Machine-learning estimates (not first-principles results).

an ML model of a learned potential predicts that Si0.58Y0.32Al0.1O1.56N0.15 glass has a volumetric mass density of 3.39 g cm⁻³.
an ML model of a learned potential predicts that SiO2-Ta2O5 glass (molar ratio 83.7:16.3) has a volumetric mass density of 3.54 g cm⁻³.